A fitted model's guesses (not calculations):

crystal  symmetry  system  theory  remark  result
P6_3/mmc Ti2GaC(0001) on top of Fm-3m Mg2Si(111)  -  -  ML-r2SCAN+rVV10 with HSE06 band edges  this method failed a lab check  ΦBn -0.20 eV
Np3Th9YLa3C16  R-3m, #166  -  ML-r2SCAN  -  shear modulus 66 GPa
HgZn2Se3  Cmc21  -  ML-HSE06  -  high-frequency dielectric constant 6.87
C10H19NO  P2_1, #4  -  ML-r2SCAN  without LO-TO splitting  highest optical phonon frequency at Γ 3160 cm-1
NbRuO5  P-1, #2  -  ML-r2SCAN  -  mh 2.52 m0
WZnLuLiO6  P2_1, #4  Lu_Zn  ML-r2SCAN with HSE06 band edges  further charges may be stable  acceptor level (0/−) above Ev 4.51 eV
(010) CoBi surface  P2_1/m, #11  -  ML-r2SCAN  -  vacuum work function 4.12 eV
(10-11) SnSc2O surface  P6_3/mmc, #194  -  ML-r2SCAN  -  r²SCAN adsorption energy of H2O -1.02 eV
interface between ScCu and InGaP2(001)  -  -  ML-r2SCAN  -  interfacial energy -1.40 J/m²
PtPrSe  P4/nmm, #129  Vac_Pr[0], Pr-rich chemical potentials  ML-r2SCAN+rVV10  -  E_form 5.01 eV
Mo3Tc16Ta4F9  P2/c, #13  -  ML-r2SCAN  -  plasma frequency ωp 2.74 eV
Ra2GeO4  P2_1/c, #14  Sc_Ge  ML-HSE06  further charges may be stable  donor level (+/0) above Ev 0.94 eV
amorphous Si79Nb17Ta4 oxide  -  -  ML-r2SCAN+rVV10  a learned potential made the glass  tensile modulus 61 GPa
Sr2CuO2F2  I4/mmm  -  ML-r2SCAN  -  effective mass of electrons 1.03 m0
monolayer SnO contacted by TaN(110)  -  -  ML-r2SCAN+rVV10 with HSE06 band edges  this method failed a lab check  ΦBn 1.80 eV
amorphous Si29Ge11Se60  -  -  ML-HSE06  a learned potential made the glass  predicted electronic gap not counting tail states 2.60 eV
Cu2TiP  I4_1/amd, #141  -  ML-r2SCAN  -  room-temperature resistivity 40.1 micro-ohm cm
SnAl4Sb2Te  I-42m, #121  Sb/Te site exchange, charge: 0  ML-r2SCAN+rVV10  -  antisite pair formation energy (nearby sites) 0.05 eV
C15H10Br4N2  P-1, #2  -  ML-r2SCAN  -  static k value 4.21
I4/mmm NbPd3(001) on top of R3m InGaZnO4(11-20)  -  -  ML-r2SCAN+rVV10 with HSE06 band edges  this method failed a lab check  ΦBn -0.10 eV
ReCa4K3As5N15  P2_1, #4  -  ML-HSE06  -  predicted E_gap 2.72 eV
P-6m2 WN(0001) on P-4m2 HgCdTe2(100) [zincblende (110)]  -  -  ML-r2SCAN+rVV10 with HSE06 band edges  this method failed a lab check  ΦBn -0.56 eV
Y5Si3 on InAs(110)  -  -  ML-r2SCAN with HSE06 band edges  this method failed a lab check  ΦBn -0.51 eV
body-centered cubic Ta  -  Pd as a dilute alloying solute  ML-r2SCAN  -  enthalpy of dissolution of the solute from its elemental form -0.74 eV